# Approximate values from a learned model for real and hypothetical materials (not first-principles results)

ML-r2SCAN+rVV10 predicts that amorphous As₄₇Te₃₄Nb₁₉ (remark: a learned potential made the glass) has an E of 31.8 GPa. ML-r2SCAN+rVV10 predicts that amorphous In74Si21W5 oxide (remark: a learned potential made the glass) has an E of 94 GPa. ML-r2SCAN+rVV10 predicts that amorphous In54Ge29W17 oxide (remark: a learned potential made the glass) has an E of 81 GPa. ML-r2SCAN+rVV10 gives amorphous SiO₂–La₂O₃–CaO (70.7 mol% SiO₂, 19.8 mol% La₂O₃, 9.6 mol% CaO) (remark: a learned potential made the glass) an E of 73 GPa. ML-r2SCAN+rVV10 gives amorphous Zn41Ge30Zr21Ga8 oxide (remark: a learned potential made the glass) an E of 95 GPa. ML-r2SCAN+rVV10 gives amorphous Si₀.₇₇B₀.₂₃O₁.₀₄N₀.₅₆ (remark: a learned potential made the glass) an E of 106 GPa. ML-r2SCAN+rVV10 gives amorphous SiO₂–Li₂O–WO₃ (74.3 mol% SiO₂, 14.3 mol% Li₂O, 11.4 mol% WO₃) (remark: a learned potential made the glass) an E of 60 GPa. ML-r2SCAN+rVV10 gives amorphous Al₀.₇₇Si₀.₁₂La₀.₁₁O₀.₄₄N₀.₇₅ (remark: a learned potential made the glass) an E of 180 GPa. ML-r2SCAN+rVV10 gives amorphous Si62Ga15Se23 (remark: a learned potential made the glass) an E of 75 GPa. ML-r2SCAN+rVV10 gives amorphous In₂O₃–SiO₂–Ga₂O₃–SnO₂ (39.1 mol% In₂O₃, 27.1 mol% SiO₂, 11.3 mol% Ga₂O₃, 22.6 mol% SnO₂) (remark: a learned potential made the glass) an E of 103 GPa. ML-r2SCAN+rVV10 predicts that amorphous Bi₂O₃–Ta₂O₅–Sc₂O₃ (47 mol% Bi₂O₃, 34 mol% Ta₂O₅, 19 mol% Sc₂O₃) (remark: a learned potential made the glass) has an E of 72 GPa. ML-r2SCAN+rVV10 predicts that amorphous Sb₅₃Se₃₀Ge₁₂Sc₅ (remark: a learned potential made the glass) has an E of 30.8 GPa. ML-r2SCAN+rVV10 gives amorphous SiO₂–B₂O₃–P₂O₅ (73.4 mol% SiO₂, 19.6 mol% B₂O₃, 7 mol% P₂O₅) (remark: a learned potential made the glass) an E of 48.2 GPa. ML-r2SCAN+rVV10 gives amorphous Te₆₃Sb₂₉Ge₈ (remark: a learned potential made the glass) an E of 21.1 GPa. ML-r2SCAN+rVV10 predicts that amorphous SnO₂-ZrO₂ (molar ratio 87:13) (remark: a learned potential made the glass) has an E of 130 GPa. ML-r2SCAN+rVV10 gives amorphous ZrO₂–Y₂O₃–HfO₂ (66.3 mol% ZrO₂, 20.5 mol% Y₂O₃, 13.3 mol% HfO₂) (remark: a learned potential made the glass) an E of 133 GPa. ML-r2SCAN+rVV10 gives amorphous Cr₈₈N₁₂ (density 2.271 g/cm³) (remark: a learned potential made the glass) an E of 155 GPa. ML-r2SCAN+rVV10 predicts that amorphous Al₂O₃–ZrO₂ (47.1 mol% Al₂O₃, 52.9 mol% ZrO₂) (remark: a learned potential made the glass) has an E of 148 GPa. ML-r2SCAN+rVV10 gives amorphous Sb65Ga35 oxide (remark: a learned potential made the glass) an E of 94 GPa. ML-r2SCAN+rVV10 predicts that amorphous In₂O₃–Ga₂O₃–HfO₂–SnO₂ (38.7 mol% In₂O₃, 29.4 mol% Ga₂O₃, 20.2 mol% HfO₂, 11.8 mol% SnO₂) (remark: a learned potential made the glass) has an E of 117 GPa. ML-r2SCAN+rVV10 predicts that amorphous Al34Sb13Se33Te20 (remark: a learned potential made the glass) has an E of 33.6 GPa. ML-r2SCAN+rVV10 gives amorphous In₂O₃–SnO₂–Al₂O₃–ZnO (36.2 mol% In₂O₃, 38.5 mol% SnO₂, 17.7 mol% Al₂O₃, 7.7 mol% ZnO) (remark: a learned potential made the glass) an E of 120 GPa. ML-r2SCAN+rVV10 predicts that amorphous TeO₂-In₂O₃ (molar ratio 91.9:8.1) (remark: a learned potential made the glass) has an E of 47.1 GPa. ML-r2SCAN+rVV10 gives amorphous Si77Sn14Al9 oxide (remark: a learned potential made the glass) an E of 69 GPa.